Neural-network predictions (not calculations)

We ran ML-r2SCAN meta-GGA on CaLaZnAl (space group F-43m) and found that its 400–700 nm absorption cross section per volume of a sphere in water in the small-particle limit is 18.0 μm²/μm³.
When Ba<sub>2</sub>In<sub>3</sub>B<sub>5</sub> (space group Ibam) is calculated with ML-r2SCAN meta-GGA, the 400–700 nm absorption cross section per volume of a sphere in water in the small-particle limit is 16.7 μm²/μm³.
When La<sub>2</sub>Rh<sub>2</sub>Au (space group C2/c) is calculated with ML-r2SCAN meta-GGA, the 400–700 nm absorption cross section per volume of a sphere in water in the small-particle limit is 12.7 μm²/μm³.
When Pd2ZnAl8 (space group C2/m) is calculated with ML-r2SCAN meta-GGA, the 400–700 nm absorption cross section per volume of a sphere in water in the small-particle limit is 8.52 μm²/μm³.